Predictions of a model fitted to DFT for materials that may not exist (not first-principles results)

| compound | symmetry | method | crystal binding energy relative to isolated atoms [eV per atom] |
|---|---|---|---|
| Zn2RuGa | P21/m | ML-r2SCAN | 3.19 |
| C7H13NO4 | Pc | ML-r2SCAN+rVV10 | 4.47 |
| CaGa2Ge3Mg3Tl6 | P4/mmm | ML-r2SCAN+rVV10 | 2.71 |
| Cu7Ge6Y6 | P-31m | ML-r2SCAN | 4.65 |
| GeSi2Se5 | C2/m | ML-r2SCAN+rVV10 | 3.78 |
| La4Y2Cu3P3O6 | Cmcm | ML-r2SCAN | 6.14 |
| CsH2NaS2 | I4/m | ML-r2SCAN | 2.91 |
| Fe2RuS2Se3Si | P2_1/c | ML-r2SCAN+rVV10 | 4.47 |